Values estimated by a neural network for known or invented materials (not first-principles results).

orthorhombic HfZr$_3$Mn$_2$Ga$_2$O$_{10}$ in Ima2, No. 46, at T = 300 K
functional: ML-r²SCAN+U
κ$_{lat}$ without phonon-isotope scattering: 3.7 W m⁻¹ K⁻¹

R-3m Ca2AsI(10-14) on P3221 SiO2(01-11)
functional: ML-r²SCAN+rVV10 with HSE06 band edges
valence band lineup (film measured from the substrate): 4.36 eV